Values estimated by a neural network for real and hypothetical materials (not calculations)

When the Ca2 Ni1 O6 U1(010) surface in No. 14 (from the bulk band edges) is calculated with ML-r2SCAN+U, the E_vac − E_VBM is 6.20 eV.
When the (131) surface of Ba5CaTe6 in C2/m (from the bulk band edges) is calculated with ML-HSE06, the E_vac − E_VBM is 4.74 eV.
We ran ML-r²SCAN on the Bi2 O5 Ra2(001) surface in No. 138 (from the bulk band edges) and found that its E_vac − E_VBM is 3.34 eV.
We ran ML-r2SCAN+rVV10 on the Ca2 Cu1 O6 Ru1(100) surface in No. 5 (from the bulk band edges) and found that its E_vac − E_VBM is 5.51 eV.